Machine-learning estimates, not calculations

## Fm-3m AcH2(110) on Fm-3m Au(110)
surrogate r2SCAN+rVV10 results
work of separation: 2.24 J/m²

## P63/mmc K3P(0001) on P63/mmc MoS2(0001)
surrogate r2SCAN+rVV10 results
work of separation: 0.51 J/m²

## MgF₂(110) grown on BP(110)
surrogate r2SCAN+rVV10 results
work of separation: 0.33 J/m²

## ScSb(100) grown on NdSe₂(100)
surrogate r2SCAN+rVV10 results
remark: this method failed a lab check: work of separation
work of separation: 1.18 J/m²

## AlAs(110) grown on BaSrTi₂O₆(100) [perovskite (110)]
surrogate r2SCAN+rVV10 results
work of separation: 1.56 J/m²

## ScPt(110) grown on MgB₂(101̄0)
surrogate r2SCAN+rVV10 results
work of separation: 3.51 J/m²

## C2/m Sr2Ru3O10(10-1) on Pnnm CrB4(100)
surrogate r2SCAN+rVV10 results
work of separation: 4.42 J/m²

## Fm-3m TiC(100) on Fm-3m LaSb(100)
surrogate r2SCAN+rVV10 results
work of separation: 1.15 J/m²

## Ti₉Se₂(010) grown on t-HfO₂(001)
surrogate r2SCAN+rVV10 results
remark: this method failed a lab check: work of separation
work of separation: 1.76 J/m²

## WSi₂(001) grown on Ba₂OTe(001)
surrogate r2SCAN+rVV10 results
remark: this method failed a lab check: work of separation
work of separation: 0.68 J/m²

## MgB₂(101̄1) grown on Au(110)
surrogate r2SCAN+rVV10 results
work of separation: 2.35 J/m²

## TbHg(111) grown on MgAl₂Se₄(0001)
surrogate r2SCAN+rVV10 results
remark: this method failed a lab check: work of separation
work of separation: 0.95 J/m²

## P6/mmm ZrB2(0001) on I4/mmm OsAl2(001)
surrogate r2SCAN+rVV10 results
remark: this method failed a lab check: work of separation
work of separation: 3.95 J/m²

## In(101) grown on SrTiO₃(100)
surrogate r2SCAN+rVV10 results
remark: this method failed a lab check: work of separation
work of separation: 0.75 J/m²

## KTaO₃(110) grown on RbCl(110)
surrogate r2SCAN+rVV10 results
work of separation: 0.5 J/m²

## LiPb(011̄2) grown on MgTi₂O₅(001)
surrogate r2SCAN+rVV10 results
remark: this method failed a lab check: work of separation
work of separation: 1.02 J/m²

## Hf₃Ge₂(111) grown on RbTmS₂(101̄1)
surrogate r2SCAN+rVV10 results
remark: this method failed a lab check: work of separation
work of separation: 1.7 J/m²

## Si₂N₂O(100) grown on ScBO₃(101̄1)
surrogate r2SCAN+rVV10 results
work of separation: 2.75 J/m²

## CsBr(100) grown on Mg₂NF(001)
surrogate r2SCAN+rVV10 results
work of separation: 0.32 J/m²

## NdGaO₃(100) grown on ZrGeTe₄(010)
surrogate r2SCAN+rVV10 results
work of separation: 0.45 J/m²

## V(100) grown on Hf₃AlN(021)
surrogate r2SCAN+rVV10 results
work of separation: 4.05 J/m²

## Mo₅Si₃(100) grown on TiSi(210)
surrogate r2SCAN+rVV10 results
work of separation: 3.88 J/m²

## Si-terminated Mo₃Si(110) (A15 structure) covered by Zn(0001)
surrogate r2SCAN+rVV10 results
remark: this method has passed no lab check, and failed one on pairs that react
work of separation: 1.88 J/m²

## Fm-3m InTe(111) on Fm-3m NbN(100)
surrogate r2SCAN+rVV10 results
work of separation: 1.03 J/m²

## Pd₃S(001) grown on TiIr₃(110)
surrogate r2SCAN+rVV10 results
work of separation: 3.74 J/m²

## CaTi₂O₄(001) grown on CeO₂(110)
surrogate r2SCAN+rVV10 results
remark: this method failed a lab check: work of separation
work of separation: 2.1 J/m²

## FeRh(100) grown on Pt₃Ge(211)
surrogate r2SCAN+rVV10 results
work of separation: 4.21 J/m²

## Cmcm SrSn(010) on I-42d CuInS2(101)
surrogate r2SCAN+rVV10 results
remark: this method failed a lab check: work of separation
work of separation: 1.14 J/m²

## Pm-3m NbO(100) on P42/mnm V8N(100)
surrogate r2SCAN+rVV10 results
work of separation: 4.76 J/m²

## VSi-terminated V₃Si(001) (A15 structure) covered by Pt(111)
surrogate r2SCAN+rVV10 results
remark: this method has passed no lab check, and failed one on pairs that react
work of separation: 5.39 J/m²

## Si₂N₂O(010) (sinoite structure) covered by Ni(111)
surrogate r2SCAN+rVV10 results
remark: this method failed its lab check
work of separation: 2.46 J/m²

## Mg(101̄0) grown on AlP(110)
surrogate r2SCAN+rVV10 results
remark: this method failed a lab check: work of separation
work of separation: 1.34 J/m²